Machine-learning estimates, not calculations

Q: What does ML-estimated r2SCAN give for mobile interstitial Ti in charge state 0 in polar orthorhombic HfO2?
A: The long-range migration barrier is 2.01 eV.

Task: estimate the ML-HSE06 result for vacancy-mediated Se_O (V_O partner) with charge 0 in TiO2 (rutile).
Answer: migration barrier 2.6 eV